Estimated by a model fitted to DFT

Crystal	Symmetry	System	Theory	Remark	Result
HfO2	Pca21, orthorhombic	Lu_Hf-O_i associate	ML-predicted HSE06	shallow levels aren't counted	(−/+) charge transition level above the VBM 1.16 eV
GaAs	-	Be_Ga-Te_As associate	ML-predicted HSE06	-	complex binding energy (energy released on pairing) for neutral pair from neutral constituents 1.83 eV
cubic Sc2O3	Ia-3, cubic	Ca_Sc-Zr_Sc associate	estimated HSE06	shallow levels aren't counted	donor ionization energy (0/+) 5.29 eV
diamond cubic Si	Fd-3m	interstitial Co next to interstitial Fe	surrogate HSE06	-	complex binding energy (energy released on pairing) for Fermi level at the valence band maximum -0.18 eV
ordered Hf0.5Zr0.5O2	Pc, monoclinic	La_Zr-Zn_Hf associate, an ordered alloy	estimated HSE06	-	complex binding energy (energy released on pairing) for La_Zr^+ + Zn_Hf^+ ⇌ (La_Zr–Zn_Hf)^2+ 1.08 eV
Ge	-	Al_Ge-Na_i associate	ML-HSE06	-	complex binding energy (energy released on pairing) for neutral pair from neutral constituents 1.13 eV
monoclinic ZrO2	P21/c	Cl on O's site next to In on Zr's site	surrogate HSE06	-	complex binding energy (energy released on pairing) for Cl_O^3+ + In_Zr^- ⇌ (Cl_O–In_Zr)^2+ 1.27 eV
4H-SiC	P63mc, hexagonal	Bi_C-C_Si associate	ML-estimated HSE06	shallow levels aren't counted	acceptor ionization energy (−/0) 2.51 eV
beta-Si3N4	P63/m, hexagonal	Sr_Si-Zr_Si associate	estimated HSE06	shallow levels aren't counted	(0/+) charge transition level above the VBM 0.49 eV
rutile TiO2	-	Mg_Ti-Fe_i associate	ML-HSE06	-	complex binding energy (energy released on pairing) for Mg_Ti^2- + Fe_i^0 ⇌ (Mg_Ti–Fe_i)^2- 0.18 eV
cubic In2O3	-	Ca_In-Ga_O associate	estimated HSE06	-	complex binding energy (energy released on pairing) for Ca_In^- + Ga_O^+ ⇌ (Ca_In–Ga_O)^0 0.89 eV
alpha-quartz SiO2	P3221, trigonal	K_Si-P_O associate	ML-HSE06	-	complex binding energy (energy released on pairing) for K_Si^3- + P_O^0 ⇌ (K_Si–P_O)^3- 1.46 eV
Si2N2O	Cmc21	vacancy of Si next to interstitial H	estimated HSE06	shallow levels aren't counted	(2−/−) charge transition level above the VBM 2.89 eV
zincblende Si0.5Ge0.5	F-43m, cubic	V_Ge-N_i associate, an ordered alloy	ML-estimated HSE06	shallow levels aren't counted	(2−/−) charge transition level above the VBM 1.02 eV
tetragonal SrTiO3	-	Ba_Ti-Fe_Ti associate	estimated HSE06	shallow levels aren't counted	(+/2+) charge transition level below the CBM 3.07 eV
GaN	-	As_N-Lu_Ga associate	ML-estimated HSE06	shallow levels aren't counted	(0/+) charge transition level above the VBM 0.61 eV
InP	-	F_P-F_P associate	ML-predicted HSE06	-	complex binding energy (energy released on pairing) for F_P^+ + F_P^+ ⇌ (F_P–F_P)^2+ 1.07 eV
zincblende BAs	-	interstitial bromine diffusion, q = -1	ML-HSE06	-	migration barrier 1.59 eV
α-Al2O3	R-3c	Sn on Al's site next to Ti on Al's site	ML-predicted HSE06	-	complex binding energy (energy released on pairing) for Sn_Al^- + Ti_Al^- ⇌ (Sn_Al–Ti_Al)^2- -0.02 eV
wurtzite ZnO	P63mc	Mg on Zn's site next to interstitial Ni	ML-predicted HSE06	shallow levels aren't counted	(0/+) charge transition level above the VBM 2.26 eV
InGaZnO4	P2/m	Y migration by the interstitial mechanism, ordered crystalline, charge +3	ML-estimated HSE06	-	migration barrier 1.48 eV
tetragonal GeO2	-	Mg_Ge-W_Ge associate	ML-estimated HSE06	shallow levels aren't counted	(0/+) charge transition level above the VBM 0.44 eV
2H-WSe2	P63/mmc	interstitial Cr next to interstitial Na	surrogate HSE06	shallow levels aren't counted	(0/+) charge transition level above the VBM 1.12 eV
MgO	-	interstitial rhenium diffusion, q = 0	ML-estimated r2SCAN	-	migration barrier 0.9 eV
A-type La2O3	-	C_La-Na_i associate	ML-predicted HSE06	-	complex binding energy (energy released on pairing) for C_La^4+ + Na_i^+ ⇌ (C_La–Na_i)^5+ 0.21 eV
beta-Ga2O3	-	Cu_Ga-Ge_Ga associate	ML-HSE06	shallow levels aren't counted	(0/+) charge transition level above the VBM 1.37 eV
BN	F-43m	Ca on B's site next to Zn on B's site	ML-predicted HSE06	shallow levels aren't counted	(0/+) charge transition level above the VBM 0.45 eV
C	Fd-3m	S on C's site next to Se on C's site	estimated HSE06	-	complex binding energy (energy released on pairing) for Fermi level at the conduction band minimum 3.16 eV
zircon-type HfSiO4	-	interstitial sulfur diffusion, q = 0	surrogate r2SCAN	-	migration barrier 0.42 eV
rutile SnO2	-	Sb_Sn-Be_i associate	surrogate HSE06	shallow levels aren't counted	(+/3+) charge transition level above the VBM 2.67 eV
ZnTe	-	interstitial zirconium diffusion, q = +2	surrogate r2SCAN	-	migration barrier 1.24 eV
molybdenite (MoS2)	P63/mmc, hexagonal	Ga_S-Nb_Mo associate	estimated HSE06	-	complex binding energy (energy released on pairing) for Ga_S^+ + Nb_Mo^- ⇌ (Ga_S–Nb_Mo)^0 0.55 eV